Rough figures, taken from calculations and perturbed at random.

Result for monolayer PtS2 on W(111) (remark: the sheet didn't stay whole), approximate r2SCAN+rVV10 level, unrelaxed work of separation: 5.20 J/m².
[approximate DFT (r2SCAN)] The binding energy (positive if they attract) (Ba_Hf(+1) + Ta_Hf(+1) → Ba_Hf–Ta_Hf(+2)) for a complex of a tantalum-for-hafnium substitution and a barium-for-hafnium substitution (Ta_Hf–Ba_Hf) in m-HfO₂ (remark: the host may rearrange around Ba_Hf–Ta_Hf(+2); a lower state of Ba_Hf–Ta_Hf(+2) may be missing; the host may rearrange around Ba_Hf(+1); a lower state of Ba_Hf(+1) may be missing) is 0.10 eV.
For PtTe2 on MoSTe (remark: this method failed a lab check: barrier for holes), the hole barrier from the lower sheet into the upper at the approximate r2SCAN+rVV10 with HSE06 band edges level of theory is 0.01 eV.
In the case of a complex of the copper interstitial and a carbon-for-oxygen substitution (Cuᵢ–C_O) in monoclinic HfO₂ (remark: the host may rearrange around C_O–Cu_i(-3); a level of C_O–Cu_i may be missing), the transition level below conduction band (-1/-3) from approximate hybrid DFT (HSE06) is 0.12 eV.
Checked the approximate DFT (r2SCAN) segregation energy (from the interior of In0.5Ga0.5P) for As incorporated on the P sublattice at the In₀.₅Al₀.₅P-on-In₀.₅Ga₀.₅P(001) interface (0.78×10¹⁴ per cm²) and got 0.00 eV.
In this work, the unrelaxed work of separation for Be3Pt on amorphous SiO2 (remark: a learned potential made the glass) at the approximate DFT (r2SCAN) level is 1.98 J/m².
Method: approximate r2SCAN+rVV10 with HSE06 band edges; property: valence offset (film less substrate); structure: tetragonal Cu₂WS₄(001) covered by cubic ZnS(100); value: 1.3 eV.
What does approximate DFT (r2SCAN) give for the top of the highest hop in which the guest moves of Sn migration by the vacancy mechanism in TiO2 (I41/amd, anatase, on Ti's site, paired with a vacancy of Ti, charge -4) (remark: The r2SCAN search in 96 sites also met a path whose top is at only about 2.1 eV)? about 2.70 eV.
Applied to interstitial platinum diffusion in hexagonal La₂O₃ (charge state +2), approximate hybrid DFT (HSE06) gives the migration barrier (within the (0 0 1) plane) as about 2.03 eV.
